Machine-learning estimates, not calculations

estimated r2SCAN+rVV10 run on I4/mcm KInTe2(110) on P-3m1 Hf2N2S(01-11) finished: work of separation = 0.42 J/m²
estimated r2SCAN+rVV10 run on Pnnm FeAs2(101) on P4/nmm NaMgAs(001) finished: work of separation = 0.67 J/m²
estimated r2SCAN+rVV10 run on BaNb2O6(001) (C2221) with a TiAl(101) (P4/mmm) overlayer (remark: this method failed a lab check: work of separation) finished: work of separation = 1.93 J/m²
estimated r2SCAN+rVV10 run on MgB2(10-11) (P6/mmm) with a Ti2InN(0001) (P63/mmc) overlayer finished: work of separation = 4.12 J/m²